Surrogate-model predictions

α-quartz O₂Si, Ge-on-Si substitution complexed with the Li interstitial by surrogate hybrid DFT (HSE06) (remark: shallow levels aren't counted) => E(+/−) - E_VBM 5.45 eV
polar orthorhombic HfO₂ (space group Pca2₁), Ta-on-Hf substitution complexed with the Co interstitial by ML-predicted hybrid DFT (HSE06) (remark: shallow levels aren't counted) => E(5−/6−) - E_VBM 5.93 eV
cubic diamond (C), substitutional S impurity complexed with the O interstitial by ML-hybrid DFT (HSE06) (remark: shallow levels aren't counted) => E(0/−) - E_VBM 4.59 eV
diamond cubic Si, substitutional Au impurity complexed with a substitutional Zn impurity by ML-predicted hybrid DFT (HSE06) (remark: shallow levels aren't counted) => E(+/0) - E_VBM 0.14 eV
w-AlN, Ba-on-Al substitution complexed with a N vacancy by estimated hybrid DFT (HSE06) (remark: shallow levels aren't counted) => E(3+/2+) - E_VBM 0 eV
h-BN, W-on-B substitution complexed with the O interstitial by ML-hybrid DFT (HSE06) (remark: shallow levels aren't counted) => E(2+/+) - E_VBM 0.84 eV
zinc-blende AlAs (space group F-43m), C-on-As substitution complexed with a Sr-on-Al substitution by surrogate hybrid DFT (HSE06) (remark: shallow levels aren't counted) => E(0/−) - E_VBM 0.6 eV
HfO₄Zr (space group Pc), Ca-on-Hf substitution complexed with a Mg-on-Hf substitution, atomically ordered alloy by ML-predicted hybrid DFT (HSE06) (remark: shallow levels aren't counted) => E(0/−) - E_VBM 1.26 eV
beta-N₄Si₃ (space group P6₃/m), C-on-N substitution complexed with a C-on-Si substitution by ML-hybrid DFT (HSE06) (remark: shallow levels aren't counted) => E(2+/+) - E_VBM 0.46 eV
wurtzite GaN (space group P63mc), Ge on Ga's site next to Nb on Ga's site by ML-hybrid DFT (HSE06) (remark: shallow levels aren't counted) => E(2+/+) - E_VBM 2.23 eV
cubic O₃Sc₂ (space group Ia-3), Sn-on-Sc substitution complexed with a Zn-on-Sc substitution by ML-predicted hybrid DFT (HSE06) (remark: shallow levels aren't counted) => E(0/2−) - E_VBM 4.53 eV
zinc-blende GeSi (space group F-43m), B-on-Si substitution complexed with the Mn interstitial, atomically ordered alloy by ML-predicted hybrid DFT (HSE06) (remark: shallow levels aren't counted) => E(+/0) - E_VBM 0.57 eV